Estimated by a model fitted to DFT

surrogate HSE06 gives a single Si atom replacing La in the first coordination shell of Ni substituting for La in rhombohedral LaAlO3 (R-3c) a pair binding energy (Ni_La(-1) + Si_La(+1) → Ni_La–Si_La(0)) of 0.66 eV.
surrogate HSE06 gives the Ga_Al-Cl_i complex in α-Al2O3 a binding energy of the -1 complex of 0.37 eV.
surrogate HSE06 predicts that Cu on B's site next to interstitial K in cubic BN has a charge-conserving binding energy for Cu_B(-1) + K_i(+1) → Cu_B–K_i(0) of 1.41 eV.
ML-estimated HSE06 gives the Te_N-V_Al complex in wurtzite AlN an association energy for Te_N(+1) + v_Al(-1) → Te_N–v_Al(0) of 4.84 eV.
ML-predicted HSE06 gives one Se atom in place of a host S atom adjacent to Al at a site normally held by Mo in 2H-MoS2 a binding energy (positive if they attract) (Al_Mo(-3) + Se_S(0) → Al_Mo–Se_S(-3)) of -0.03 eV.
ML-predicted HSE06 predicts that an extra Co atom between lattice sites with F at an interstitial site as its nearest neighbour in 4H-SiC has a binding energy (positive if they attract) (Co_i(0) + F_i(-1) → Co_i–F_i(-1)) of 0.54 eV.
ML-predicted HSE06 gives a nearest-neighbor pair of substitutional sulfur on the arsenic sublattice and substitutional bromine on the arsenic sublattice in CuAu-type InGaAs2 (an ordered alloy) a pair binding energy for a Fermi level at mid-gap of -0.51 eV.
surrogate HSE06 gives the Cr_i-Cu_i pair in HfZrO4 (Pc) (an ordered alloy) an association energy for Cr_i(+3) + Cu_i(+2) → Cr_i–Cu_i(+5) of -0.7 eV.
estimated HSE06 predicts that the 1NN complex of one Ti atom in place of a host Hf atom with Hf on the O sublattice in monoclinic HfO2 has a binding energy (attraction positive) for Hf_O(+4) + Ti_Hf(0) → Hf_O–Ti_Hf(+4) of 1.45 eV.
ML-HSE06 gives an interstitial H atom and the Cu interstitial on neighbouring sites in silicon a charge-neutral pair binding energy of 1.68 eV.
estimated HSE06 predicts that the Lu_Ti-Y_Sr complex in antiferrodistortive SrTiO3 has a charge-conserving binding energy for Lu_Ti(-1) + Y_Sr(+1) → Lu_Ti–Y_Sr(0) of -0.09 eV.
ML-HSE06 predicts that Zn on Ga's site next to interstitial Be in beta-Ga2O3 (C2/m) has an association energy for Zn_Ga(-1) + Be_i(+2) → Zn_Ga–Be_i(+1) of 1.29 eV.
estimated HSE06 predicts that an interstitial Cl atom directly beside a single Mg atom replacing C in C (Fd-3m) has a binding energy (positive if they attract) (Mg_C(0) + Cl_i(+1) → Mg_C–Cl_i(+1)) of 4 eV.
ML-HSE06 predicts that a tantalum atom occupying a gallium site paired with a tellurium atom occupying a nitrogen site in wurtzite GaN has a Fermi-level-dependent binding energy at the conduction band's bottom of 0.6 eV.
ML-estimated HSE06 gives the Na_i defect and a single Mg atom replacing Si on neighbouring sites in β-Si3N4 a pair binding energy for a Fermi level at the valence band's top of 0.56 eV.
ML-HSE06 gives Al on Sn's site next to interstitial Cu in litharge-type SnO a binding energy with the Fermi level at mid-gap of 0.57 eV.
estimated HSE06 gives a complex of Ga occupying one Ge site and a single Pd atom replacing Ge at nearest-neighbour separation in diamond-cubic Ge (Fd-3m) a binding energy (positive if they attract) (between neutral defects) of 0.58 eV.
ML-HSE06 gives Ca occupying one Ti site next to Sc occupying one Ti site in anatase TiO2 (I41/amd) a binding energy (positive if they attract) (Ca_Ti(+1) + Sc_Ti(0) → Ca_Ti–Sc_Ti(+1)) of 0.44 eV.
surrogate HSE06 gives a complex of calcium on the tungsten site and nitrogen at a sulfur site in bulk 2H-WS2 a binding energy of the pair in charge state 0 of 0.77 eV.
estimated HSE06 gives the P_O-C_i complex in hexagonal GeO2 a binding energy of the +3 complex of 0.36 eV.
estimated HSE06 predicts that the Mn_Zr substitutional defect directly beside Cl on the O sublattice in monoclinic ZrO2 (P21/c) has a charge-neutral pair binding energy of 3.92 eV.
surrogate HSE06 predicts that the nearest-neighbour pair of the Au_Ge substitutional defect and substitutional P on the Ge site in SiGe, ordered as zinc blende (the real alloy is random) has a stabilization energy of the pair in Au_Ge(-2) + P_Ge(+1) → Au_Ge–P_Ge(-1) of 0.74 eV.
ML-HSE06 predicts that Hf at a La site paired with Sn at a La site in hexagonal La2O3 has a binding energy with the Fermi level at the conduction band's bottom of 0.38 eV.
ML-HSE06 gives a single Sn atom replacing Zn adjacent to a single K interstitial in ZnTe (F-43m) a binding energy for Sn_Zn(0) + K_i(+1) → Sn_Zn–K_i(+1) of 0.24 eV.